# Approximate values from a learned model for materials that may not exist (not first-principles results)

With ML-r²SCAN with hybrid band edges, we obtain for the a-SiTiO4/4H-SiC heterojunction (remark: a learned potential made the glass; this method failed a lab check) an electron tunneling barrier of 0.63 eV. Calculations on ScPd3(100) on top of LuTaO4(010) with ML-r²SCAN+rVV10 (remark: this method failed a lab check) yield a work of separation W_sep of 1.36 J m⁻². With ML-HSE06, we obtain for Ti4Mn2SiAs3PdRh6 (space group P-6m2) a predicted band gap of 0.00 eV. With ML-r²SCAN+rVV10, we obtain for W2Sb (space group #129) (remark: without LO-TO splitting) a top zone-centre optical mode of 240 1/cm.